Estimated by a model fitted to DFT

crystal & theory & remark & work of separation [J/m²] \\
\hline
PrMg(111) with a Ta$_2$Ni(110) overlayer & ML-r²SCAN+rVV10 & - & 3.13 \\
Pd$_4$S(110) with an Au(100) overlayer & ML-r²SCAN+rVV10 & - & 2.98 \\
Fm-3m ScAs(100) on Pm-3m FeCo(110) & ML-r²SCAN+rVV10 & - & 2.47 \\
Al$_4$C$_3$(0001) with a Ca$_2$Ge(100) overlayer & ML-r²SCAN+rVV10 & - & 0.73 \\
ZrN(100) with an YCu$_5$(10$\bar{1}$0) overlayer & ML-r²SCAN+rVV10 & - & 2.36 \\
K(111) with an InTe(111) overlayer & ML-r²SCAN+rVV10 & - & 1.21 \\
Pd-terminated PdCoO$_2$(0001)–Bi(0001) interface & ML-r²SCAN+rVV10 & this method has passed no lab check, and failed one on pairs that react & 2.61 \\
Ni$_3$Ge(111) with an YbHg(100) overlayer & ML-r²SCAN+rVV10 & - & 2.97 \\
Ba$_3$As$_2$O$_8$(0001) with a LaNi$_2$(111) overlayer & ML-r²SCAN+rVV10 & this method failed a lab check: work of separation & 0.88 \\
TiGe$_2$(111) with a Zr(10$\bar{1}$1) overlayer & ML-r²SCAN+rVV10 & - & 3.47 \\
Y$_2$Ge$_2$O$_7$(001) with a Na$_2$HgO$_2$(001) overlayer & ML-r²SCAN+rVV10 & - & 0.88 \\
P63/mmc BN(0001) on F-43m CdSe(111)A & ML-r²SCAN+rVV10 & - & 0.24 \\